Estimated by a model fitted to DFT

ML-estimated r²SCAN+rVV10 gives a LuNiSb(110)/trigonal Si3N4(10-10) junction a work of separation of 2.21 J/m².

ML-estimated r²SCAN+rVV10 predicts that P4/mmm TiAl(001) on R-3c Al2O3(01-12) (remark: this method failed a lab check: work of separation) has a work of separation of 2.17 J/m².

ML-estimated r²SCAN+rVV10 gives a Ti5Al2C3(0001)/HfW2(100) junction a work of separation of 4.32 J/m².

ML-estimated r²SCAN+rVV10 gives a Co2MnSi(111)/GaAs(111)A junction (remark: this method failed a lab check: work of separation) a work of separation of 2.69 J/m².

ML-estimated r²SCAN+rVV10 predicts that Pm-3m LaCd(100) on P-62m Pt2Ge(10-10) has a work of separation of 3.94 J/m².

ML-estimated r²SCAN+rVV10 gives a KNO3(11-20)/LaSeF(10-10) junction a work of separation of 0.45 J/m².

ML-estimated r²SCAN+rVV10 predicts that Fd-3m C(110) on Fm-3m SrO(100) has a work of separation of 0.66 J/m².

ML-estimated r²SCAN+rVV10 predicts that a ScGe2(010)/AgScSe2(10-12) junction (remark: this method failed a lab check: work of separation) has a work of separation of 1.47 J/m².

ML-estimated r²SCAN+rVV10 gives a Ta(110)/Te2O5(10-1) junction (remark: this method failed a lab check: work of separation) a work of separation of 5.32 J/m².

ML-estimated r²SCAN+rVV10 predicts that a TmTl(111)/CaMg2Sb2(0001) junction (remark: this method failed a lab check: work of separation) has a work of separation of 1.21 J/m².

ML-estimated r²SCAN+rVV10 gives Fm-3m Ar(111) on R3m KBrO3(11-20) a work of separation of 0.11 J/m².

ML-estimated r²SCAN+rVV10 gives a HfSi2(021)/Hf5Si3(10-10) junction a work of separation of 3.58 J/m².

ML-estimated r²SCAN+rVV10 gives P4132 Ta3Al2C(100) on Im-3m W(110) a work of separation of 4.89 J/m².

ML-estimated r²SCAN+rVV10 predicts that a Pd13Te3(111)/V2AlC(0001) junction has a work of separation of 4.34 J/m².

ML-estimated r²SCAN+rVV10 predicts that a PrPt2(100)/Sr3Ti2O7(001) junction (remark: this method failed a lab check: work of separation) has a work of separation of 1.63 J/m².

ML-estimated r²SCAN+rVV10 gives P63/mmc Sr(10-11) on Cmcm TiSi2(001) a work of separation of 1.53 J/m².

ML-estimated r²SCAN+rVV10 gives a ThN(110)/Bi4Ge3O12(110) junction (remark: this method failed a lab check: work of separation) a work of separation of 3.28 J/m².

ML-estimated r²SCAN+rVV10 gives R-3m LiPb(10-11) on Pnma Co2Si(100) a work of separation of 2.65 J/m².

ML-estimated r²SCAN+rVV10 gives a Cr3C(011)/NbAs(103) junction a work of separation of 3.58 J/m².

ML-estimated r²SCAN+rVV10 predicts that an InF3(11-20)/AlSb(110) junction has a work of separation of 1.22 J/m².

ML-estimated r²SCAN+rVV10 gives P42/n Hf3Ge(100) on C2/m CoGe(110) a work of separation of 4.15 J/m².

ML-estimated r²SCAN+rVV10 gives a VN(100)/GaSb(100) junction (remark: this method failed a lab check: work of separation) a work of separation of 0.78 J/m².

ML-estimated r²SCAN+rVV10 gives a Zr5Si3(10-10)/LuNiSb(110) junction (remark: this method failed a lab check: work of separation) a work of separation of 2.79 J/m².

ML-estimated r²SCAN+rVV10 predicts that an Er(0001)/Mo3B2(110) junction has a work of separation of 4.32 J/m².

ML-estimated r²SCAN+rVV10 predicts that a NbSb2(001)/Ta2N(10-10) junction has a work of separation of 3.62 J/m².

ML-estimated r²SCAN+rVV10 gives an Ir(111)/TaNi2(112) junction a work of separation of 5.29 J/m².

ML-estimated r²SCAN+rVV10 predicts that a hexagonal La(0001)/Y2SiO5(20-1) junction (remark: this method failed a lab check: work of separation) has a work of separation of 1.43 J/m².

ML-estimated r²SCAN+rVV10 predicts that Mo-terminated Mo2B(001) (CuAl2 type) covered by Al(111) (remark: this method has passed no lab check, and failed one on pairs that react) has a work of separation of 4.16 J/m².

ML-estimated r²SCAN+rVV10 predicts that Fm-3m Pd(111) on Pnma Co2Si(100) has a work of separation of 4.2 J/m².

ML-estimated r²SCAN+rVV10 predicts that F-43m AlP(100) on P2/c Lu2WO6(100) has a work of separation of 1.7 J/m².

ML-estimated r²SCAN+rVV10 gives a TmAu(110)/SrCl2(111) junction (remark: this method failed a lab check: work of separation) a work of separation of 0.57 J/m².

ML-estimated r²SCAN+rVV10 predicts that an YbSi2(11-21)/Ir2P(110) junction has a work of separation of 3.38 J/m².